About these data: all values are estimated by a machine-learned model of the named method and are neither calculated nor measured. Some random noise has been added.

Here the pair dissociation energy (energy needed to split the neutral pair into isolated neutral defects) for the nearest-neighbour pair of Re at a site normally held by W and the Ta adatom in monolayer WS2 is given by ML-predicted HSE06 as 1.87 eV.
Entry for Pd on the W sublattice immediately neighbouring a single Au interstitial in bulk 2H-WSe2: ML-predicted HSE06 neutral binding energy (referenced to the two isolated neutral defects, positive if pairing is favoured) = about 1.2 eV.
The binding energy (neutral pair relative to its separate neutral parts, positive if bound) that ML-predicted HSE06 assigns to a pair of adjacent defects in 4H-SiC comprising the N-on-C substitution and substitutional Te on the C site is 2.11 eV.
Estimated binding energy (drop in energy from two distant neutral defects to one neutral pair) for the first-neighbour pair formed by substitutional Zn on the Ti site and the V_Sr defect in SrTiO3 (ML-predicted HSE06): about -1.0 eV.
If ML-predicted HSE06 is used for a complex of an interstitial Cl atom and Bi at a site normally held by Sr at nearest-neighbour separation in tetragonal SrTiO3, the resulting defect binding energy (pair and separate parts all uncharged, positive means bound) is 3.0 eV.
The neutral binding energy (referenced to the two isolated neutral defects, positive if pairing is favoured) that ML-predicted HSE06 assigns to a defect pair in SiC (F-43m) with one Ag atom in place of a host Si atom next to F on the C sublattice is 4.2 eV.
Our ML-predicted HSE06 estimate of the defect-pair binding energy (all species neutral, positive for attraction) for a complex of substitutional Ni on the Hf site and an interstitial Mn atom at nearest-neighbour separation in monoclinic HfO2 is about 6.4 eV.
This section concerns Te substituting for O and a single Sn atom replacing Sr on neighbouring sites in tetragonal SrTiO3, whose pair binding strength (energy by which the neutral pair lies below its separate neutral constituents) in ML-predicted HSE06 is 1.21 eV.
Using ML-predicted HSE06, we find that the binding energy for GaN (P63mc) with a single Nb atom replacing Ga sitting right next to an empty Ga lattice site (remark: all defects neutral) is 3.1 eV.
Property: binding energy (cost of moving the two defects far apart, all species neutral); system: a complex of an interstitial Ru atom and the Sb-on-F substitution at nearest-neighbour separation in fluorite CaF2; ML-predicted HSE06 value: 5.1 eV.
We consider a single La vacancy adjacent to Mg substituting for La in La2O3 (remark: all defects neutral), for which the ML-predicted HSE06 pairwise binding energy is about -0.7 eV.
Density functional theory with ML-predicted HSE06 puts the pair binding energy (energy of the isolated neutral defects minus that of the neutral pair) for tetragonal SrTiO3 containing an interstitial W atom and the C_O substitutional defect as nearest neighbours at 4.6 eV.
The association energy (energy released on pairing, with all species neutral) for an interstitial vanadium atom and Ti on the La sublattice on neighbouring sites in La2O3, according to ML-predicted HSE06, is about 2.1 eV.
ML-predicted HSE06 binding energy (cost of moving the two defects far apart, all species neutral) for one Bi atom in place of a host O atom as a nearest neighbour of an extra vanadium atom between lattice sites in La2O3: about 3.8 eV.
For the pair binding strength (energy by which the neutral pair lies below its separate neutral constituents) for Si occupying one O site and Ni on the Al sublattice side by side in θ-Al2O3, the ML-predicted HSE06 value is 3.5 eV.
Note that the ML-predicted HSE06 pairwise binding energy for the first-neighbour pair formed by the Ta interstitial and a single Mn interstitial in HfO2 (Pca21) (remark: all defects neutral) is about 1.0 eV.
For one H atom in place of a host N atom next to a single Bi atom replacing N in cubic BN, we find the ML-predicted HSE06 neutral-pair binding energy (positive when the pair is more stable than its separate neutral parts) to be 1.69 eV.
